Approximate values from a learned model for known or invented materials:

crystal	symmetry	theory	estimated energy band gap [eV]
Co<sub>4</sub>K<sub>10</sub>O<sub>9</sub>	#1	ML-r2SCAN	1.30